# Learned estimates of DFT results for real and hypothetical materials (not first-principles results)

[ML-r2SCAN with HSE06 band edges] TiIr3 on ZnO(10-10) (remark: this method failed a lab check): electron injection barrier = -0.13 eV
[ML-DFT-r2SCAN] amorphous Si59Sc28Ta13 oxide (remark: a learned potential made the glass): energy of formation = -3.10 eV/atom
[ML-r2SCAN with HSE06's shift] amorphous 36.2Al2O3·42.5ZrO2·13.4La2O3·7.9Sc2O3 (remark: a learned potential made the glass; this method failed a lab check): estimated optical band gap Eg from the Tauc plot = 5.55 eV
[ML-DFT-r2SCAN] NbAl3/CdSe (10-10) metal-semiconductor junction: interface energy = 1.04 J m⁻²